# Learned estimates of DFT results (not calculations)

We ran ML-hybrid DFT (HSE06) on O_P in CsK2BP2 [C2/c] (remark: further charges may be stable) and found that its charge-state transition level (0/−) referenced to the VBM is 2.41 eV.
We ran ML-hybrid DFT (HSE06) on Te_N in CuGaGe2N4 [I-4] (remark: further charges may be stable) and found that its charge-state transition level (0/−) referenced to the VBM is 2.18 eV.